Estimates, from a fitted model

Columns: ML-estimated atomic volume [Å³]; ML-estimated thermal conductivity [W m⁻¹ K⁻¹]
AlP2 = 17.7, 8.5
Mo2LuCa3O9 (P63/mmc, #194) = 12.6, 2.72
Au2Pb3Cl8 = 26, 0.363
HgSn6Pr9Se24I5 = 29, 0.56
Ga3Na8RbSb6 = 30, 0.95
Pb5GeI6O4 = 30, 0.461
Zr7Rb2Br18 = 29, 0.99
SnRb5N3 = 26, 1.39
Cl6IrBa4 = 31, 0.78
GaZnLa3S7 = 23, 1.16
BrC5H5INO4 = 13.2, 1.46
VCuHPtO5 (Pnma, #62) = 11.5, 2.67
Mn6Sr10Sb13 = 31, 1.72
NaAsSe16F6 = 24, 0.94
GdMn5Co = 15.0, 4.38
IrCaGe2 = 19.2, 9.2
PtLi2C6N6 = 17.4, 3.91
BaTiP2O8 = 13.8, 2.68
Nb7B6N3 = 10.4, 40.6
Ga2V4K6H2O17 = 14.7, 1.56
SmNaSrSi3O9 = 13.6, 1.53
K3GdP2S8 = 26, 0.93
CrSeO3F = 12.8, 2.78
AgCu3MnN3O = 12.5, 2.29